Approximate values from a learned model for real and hypothetical materials (not first-principles results).

Formula, Space group, Functional, DOS at the Fermi level [per eV per atom]
Eu₃MnCoSi₄Sb₇, R-3m, ML-r2SCAN, 0.362
In₂Al₃Si, Fd-3m, ML-r2SCAN, 0.386